Estimates, from a fitted model

# ML-estimated volume per atom [Å^3]; ML-estimated formation enthalpy [eV per atom]; ML-estimated temperature of fusion [K]; ML-estimated thermal conductivity λ [W/(m K)]; ML-estimated linear thermal expansion coefficient [10⁻⁶/K]
K3Nb3Si2Hg8S21 is 24.5, -0.73, 1000, 0.50, 16.1
TlMnN3O6 is 13.49, -0.61, 630, 1.38, 23.5
K2AgInP2 is 27.2, -0.45, 960, 1.32, 23.4
Pr3Pb2Se8Cl is 26.3, -1.41, 1300, 0.59, 15.3
Tl7HgBr6Cl3 is 32.1, -0.89, 580, 0.235, 30.7
Ba2CaSc2CuF14 is 13.67, -3.88, 1200, 1.44, 15.0
NaH5CSNO4 (space group C2/c) is 10.09, -0.97, 480, 0.85, 28.6
SrYb2ZnO5 is 12.85, -3.16, 2100, 2.81, 10.8
LaCaSiH is 22.5, -0.70, 1500, 2.29, 13.6
Tl2Cu2Sn0.95Ge0.05S4 is 22.7, -0.39, 910, 0.67, 13.1
AlNCl4O2 is 23.4, -1.06, 330, 1.71, 28.0
Rb3FeH9C4NF is 13.18, -0.48, 560, 1.17, 26.1
Na2Ga2Sb3 is 27.6, -0.34, 840, 1.43, 23.6
K18MgI2O9 is 25.5, -1.48, 1000, 1.18, 27.2
N2PdO4 is 13.31, -0.26, 540, 3.94, 22.8
Na2SrZnP2O8 is 12.30, -2.69, 1400, 1.59, 14.7
K2MgAu4S4 is 24.5, -0.72, 1000, 0.85, 27.9
CuCa5Se4Cl4O12 is 16.98, -2.03, 1100, 1.93, 16.0
DyCuH3SO7 is 10.43, -1.81, 960, 2.06, 10.8
Li2Hf3OF12 (space group R-3m) is 11.51, -3.88, 1200, 2.36, 13.9
Mg4SmB3O10 is 10.27, -3.11, 1600, 2.99, 7.9
YBi4BrO5F4 is 15.67, -2.23, 1100, 0.81, 17.2
Te6AsOF6 is 22.5, -1.30, 560, 0.69, 25.5
Sr4Ho2Cu2O9 is 14.09, -2.83, 2000, 3.05, 12.0